Estimates for ideal, clean interfaces

According to ML-predicted r2SCAN+rVV10, Ti₃Al(0001) [P6₃/mmc]/MgPdF₆(0001) [R3̄] (remark: this method failed a lab check: work of separation) has a work of separation of 7.8 J/m².